Surrogate-model predictions

Calculations on F on O's site next to La on Hf's site in monoclinic HfO2 (space group P21/c) with surrogate hybrid DFT (HSE06) (remark: shallow levels aren't counted) yield a (0/2-) CTL above the VBM of 5.6 eV.
Calculations on a Ti–F defect pair (Ti_C–Fᵢ) in 4H-SiC with surrogate hybrid DFT (HSE06) yield an E_bind ((Ti_C–Fᵢ)[+] from Ti_C[0] + Fᵢ[+], positive means attraction) of 1.78 eV.